Surrogate-model predictions

Calculations on Ge on Ce's site next to Sn on Ce's site in ceria (CeO2) in Fm-3m with ML-DFT-HSE06 yield a binding energy for (Ge_{Ce}–Sn_{Ce})′′′ from Ge_{Ce}′′ + Sn_{Ce}′ (positive if bound) of 0 eV.

With estimated DFT-HSE06, we obtain for the Ta_{In}–Br_{O} pair in bixbyite In2O3 a binding energy for neutral pair from neutral constituents (positive if bound) of -0.89 eV.

Calculations on the V_{Zr}–Ca_{Zr} pair in monoclinic ZrO2 with estimated DFT-HSE06 yield a binding energy for (Ca_{Zr}–V_{Zr})× from Ca_{Zr}× + V_{Zr}× (positive if bound) of 1.23 eV.

With ML-estimated DFT-HSE06, we obtain for the Hf_{Si}–Hf_{Si} pair in Si2N2O in Cmc21, #36 a binding energy for neutral pair from neutral constituents (positive if bound) of 0.12 eV.

With ML-DFT-HSE06, we obtain for the Zn_{Sc}–P_{O} pair in cubic Sc2O3 a binding energy for (P_{O}–Zn_{Sc})•••• from P_{O}••••• + Zn_{Sc}′ (positive if bound) of 3.38 eV.

Calculations on the Cl_{i}–N_{B} pair in h-BN in P63/mmc, #194 with estimated DFT-HSE06 yield a binding energy for (N_{B}–Cl_{i})′ from N_{B}× + Cl_{i}′ (positive if bound) of 2.41 eV.

Calculations on the Hf_{Si}–B_{Si} pair in α-quartz SiO2 with estimated DFT-HSE06 yield a binding energy for (B_{Si}–Hf_{Si})× from B_{Si}× + Hf_{Si}× (positive if bound) of 0.52 eV.

With estimated DFT-HSE06, we obtain for the W_{Hf}–Ca_{Zr} pair in HfZrO4 in Pc, #7 (chemically ordered alloy) a binding energy for (Ca_{Zr}–W_{Hf})′′′′ from Ca_{Zr}′′ + W_{Hf}′′ (positive if bound) of -0.37 eV.